Please note that all values here are machine-learned estimates of the indicated method's results, not actual calculations or measurements. Some random noise has been added.

In ML-predicted DFT (r2SCAN), the interfacial segregation energy associated with a-Sc2O3 on Si3Ge(001) with the Ru interstitial at the interface (remark: an idealized interface; a learned potential made the glass) is -0.9 eV.
System: an extra Zn atom between lattice sites at the junction of Ti2Pd and germanium(110) (remark: an idealized interface); functional: ML-predicted DFT (r2SCAN); segregation energy (negative when the best interface site is more stable than a site inside the semiconductor): -2.0 eV.
Turning to In at a site normally held by Si where a-In0.8Nb0.2O1.7 meets silicon(001) (remark: an idealized interface; a learned potential made the glass), the ML-predicted DFT (r2SCAN) dopant segregation energy amounts to -0.65 eV.
The short answer is that the ML-predicted DFT (r2SCAN) segregation energy (dopant energy at the best interface site minus that inside the semiconductor) for one C atom in an interstitial position at the interface of niobium-germanium on silicon(001) (remark: an idealized interface) is -2.5 eV.
